Provenance: each value below was estimated by a machine-learned model emulating the named method, and none was calculated or measured. Some random noise has been added.

The interface segregation energy (lowest-energy interface site minus semiconductor bulk site) for antimony at a site normally held by Si at the interface of ScGa on SiGe(110) (remark: an idealized interface), according to ML-predicted DFT-r2SCAN, is about -1.1 eV.
The ML-predicted DFT-r2SCAN result for the interfacial work of separation (both surfaces relaxed, impurity retained by the one that binds it more strongly) of tungsten(110) deposited over 10.5 atoms of sulfur per square nanometre on lanthanum oxybromide (001) (matlockite type) (remark: not checked against measurements) is 0.1 J m-2.
Evaluating the binding energy (positive if they attract) (between neutral defects) for the Y_Si–Pd_Si center in zinc blende Si0.5Ge0.5 (F-43m, ordered alloy structure) with ML-predicted DFT-HSE06 gives 0.9 eV.
According to ML-predicted DFT-r2SCAN, the work of separation (relaxed separated slabs minus the joined interface, per unit area, with the impurity on its preferred side) for the interface between niobium(110) and hafnium nitride (110) (rock salt type) containing 7.5 atoms/nm² of carbon (remark: not checked against measurements) equals 2.97 J m-2.
Turning to indium(101)/niobium monoboride (010) (CrB type) with 9.6e14 atoms/cm² of fluorine between film and substrate (remark: not checked against measurements), the ML-predicted DFT-r2SCAN relaxed separation energy per unit area amounts to about 0.4 J m-2.
We report the ML-predicted DFT-r2SCAN relaxed work of adhesion for an overlayer of palladium(111) on PtCoO$_2$(01$\bar{1}$2) (delafossite type) with a sheet density of 7.7e14 fluorine atoms per cm² at the buried interface (remark: not checked against measurements) as about 1.6 J m-2.
With exchange and correlation described by ML-predicted DFT-HSE06, the binding energy for neutral pair from neutral constituents (energy cost of separating the pair) for the Ni–Sn complex (Ni<sub>C</sub>–Sn<sub>C</sub>) in C (Fd-3m, no. 227) is about 1.9 eV.
Q: What is the ML-predicted DFT-HSE06 capture energy (drop in energy on adding one neutral interstitial to the neutral cluster) for the carbon interstitial trapped by a cluster of one Ga substituted next to a vacancy in diamond-cubic germanium (No. 227)? A: 4.9 eV.
In this work, the binding energy Eb (neutral pair from neutral constituents, positive = bound) for S_Si-Al_i in diamond cubic silicon (No. 227) at the ML-predicted DFT-HSE06 level is 2.38 eV.
System: the nickel monoaluminide (110)/N-ended tantalum nitride (10$\bar{1}$2) (tungsten carbide structure) interface with 0.46 ML of sulfur (remark: this method has passed no lab check, and failed one on pairs that react); functional: ML-predicted r2SCAN+rVV10; work of adhesion (energy per area to part the interface into relaxed surfaces, leaving the impurity where the energy is lower): about 0.69 J m-2.
The entry for the defect in diamond-cubic germanium made by adding interstitial silver to the CV complex (remark: all defects neutral) records the ML-predicted DFT-HSE06 stepwise interstitial binding energy as 4.24 eV.
In the case of boron at a site normally held by Ge at the germanium(001) face beneath a layer of hafnium oxide (remark: an idealized interface; a learned potential made the glass), the interfacial segregation energy from ML-predicted DFT-r2SCAN is -1.79 eV.
The short answer is that the ML-predicted DFT-HSE06 binding energy (positive if they attract) (between neutral defects) for Hf on Ge's site next to interstitial Ni in zinc-blende SiGe (F-43m, an ordered alloy) is about 0.84 eV.
For a vacancy of Ge next to Ti on Ge's site in alpha-quartz GeO2 (P3121), the ML-predicted DFT-HSE06 binding energy (isolated defects minus complex) for neutral defects is about 1.89 eV.
In this work, the pair binding energy (neutral pair from neutral constituents, positive if bound) for the B_Ge-B_Ge complex in α-Ge at the ML-predicted DFT-HSE06 level is -0.4 eV.
Density functional theory with ML-predicted DFT-HSE06 puts the binding energy (drop in energy from two distant neutral defects to one neutral pair) for the nearest-neighbour pair of an added platinum atom on top of the layer and the palladium adatom in monolayer molybdenum disulfide at about 2.1 eV.
Next is cobalt(0001) on hafnium oxide (111) (baddeleyite structure) with boron at a coverage of 1/3 ML where the two meet (remark: this method failed a lab check: a work of adhesion's change between two substrates), where ML-predicted r2SCAN+rVV10 puts the relaxed separation work at 1.27 J m-2.
Applied to one sodium atom in an interstitial position where Hf$_5$Ge$_3$ (Mn5Si3 type) meets silicon(110) (remark: an idealized interface), ML-predicted DFT-r2SCAN gives the interfacial segregation energy (energy at the preferred interface site, taking the semiconductor interior as zero) as -2.19 eV.
